Machine-learning estimates, not calculations

When the Cu_i-S_Si complex in silicon (Si) is calculated with ML-predicted HSE06, the binding energy (positive if they attract) (Fermi level at the conduction band's bottom) is 1.14 eV.
When the N_i-Be_Ga complex in monoclinic gallium oxide is calculated with surrogate HSE06, the binding energy (positive if they attract) (between neutral defects) is 2.38 eV.